Values estimated by a neural network for known or invented materials (not first-principles results)

[ML-r²SCAN+rVV10 with HSE06 band edges] hexagonal K3Sb(0001) grown on rhombohedral Al2O3(0001): valence offset (film less substrate) = 3.68 eV
[ML-r²SCAN+rVV10 with HSE06 band edges] rhombohedral Ga7Te10(01-12) grown on tetragonal MnF2(110): valence offset (film less substrate) = 1.94 eV
[ML-r²SCAN+rVV10 with HSE06 band edges] cubic SrTiO3(100) grown on orthorhombic SiS2(010), lattice match 3: valence offset (film less substrate) = 0.95 eV
[ML-r²SCAN+rVV10 with HSE06 band edges] F-43m ZrCoBi(100) on Fm-3m CdO(100): valence offset (film less substrate) = 1.35 eV
[ML-r²SCAN+rVV10 with HSE06 band edges] cubic CuI(110) grown on tetragonal CdSiAs2(110): valence offset (film less substrate) = -0.14 eV
[ML-r²SCAN+rVV10 with HSE06 band edges] trigonal HfSe2(0001) grown on cubic GaAs(110): valence offset (film less substrate) = -0.61 eV
[ML-r²SCAN+rVV10 with HSE06 band edges] P3121 Te(10-10) on R-3m SrCN2(01-12): valence offset (film less substrate) = 0.86 eV
[ML-r²SCAN+rVV10 with HSE06 band edges] tetragonal CaO2(001) grown on cubic Rb2TeCl6(100), lattice match 2: valence offset (film less substrate) = -0.29 eV
[ML-r²SCAN+rVV10 with HSE06 band edges] cubic InP(110) grown on cubic CaF2(110): valence offset (film less substrate) = 5.09 eV
[ML-r²SCAN+rVV10 with HSE06 band edges] R-3m SrZrN2(10-14) on P-3m1 La2O3(0001): valence offset (film less substrate) = 2.18 eV
[ML-r²SCAN+rVV10 with HSE06 band edges] C2/c V2Se9(110) on I-4 Cu2ZnSnS4(001), fit 2: valence offset (film less substrate) = -0.22 eV
[ML-r²SCAN+rVV10 with HSE06 band edges] wolframite-type NiWO4(120) grown on trigonal SiO2(01-11): valence offset (film less substrate) = 1.11 eV
[ML-r²SCAN+rVV10 with HSE06 band edges] Pnma Ca3AsN(001) on Fm-3m Li2Se(110): valence offset (film less substrate) = 2.40 eV
[ML-r²SCAN+rVV10 with HSE06 band edges] Pmn21 AgCu2PS4(010) on R-3m NaHF2(01-12): valence offset (film less substrate) = 4.31 eV
[ML-r²SCAN+rVV10 with HSE06 band edges] orthorhombic MoO3(100) grown on trigonal Nd2O2Se(0001) (remark: 4f levels left out): valence offset (film less substrate) = -2.75 eV
[ML-r²SCAN+rVV10 with HSE06 band edges] tetragonal AgInS2(101) grown on hexagonal WSe2(0001): valence offset (film less substrate) = -0.84 eV
[ML-r²SCAN+rVV10 with HSE06 band edges] cubic PbF2(110) grown on rhombohedral KLaO2(10-14), lattice match 2: valence offset (film less substrate) = -1.32 eV
[ML-r²SCAN+rVV10 with HSE06 band edges] chalcopyrite AgAlTe2(101) grown on zircon-type HfSiO4(101): valence offset (film less substrate) = 3.15 eV
[ML-r²SCAN+rVV10 with HSE06 band edges] cubic Xe(100) grown on cubic AgSbF6(110): valence offset (film less substrate) = 0.34 eV
[ML-r²SCAN+rVV10 with HSE06 band edges] F-43m BAs(110) on Fm-3m NaF(100): valence offset (film less substrate) = 2.90 eV
[ML-r²SCAN+rVV10 with HSE06 band edges] tetragonal ZnSnAs2(110) grown on tetragonal SnO2(110), lattice match 4: valence offset (film less substrate) = 2.86 eV
[ML-r²SCAN+rVV10 with HSE06 band edges] cubic SrZrO3(110) grown on trigonal SiO2(10-11), lattice match 2: valence offset (film less substrate) = 1.63 eV
[ML-r²SCAN+rVV10 with HSE06 band edges] tetragonal CdZnTe2(100) [zincblende (110)] grown on cubic CaF2(111): valence offset (film less substrate) = 4.83 eV
[ML-r²SCAN+rVV10 with HSE06 band edges] cubic CaF2(110) grown on cubic BaO(100): valence offset (film less substrate) = -4.31 eV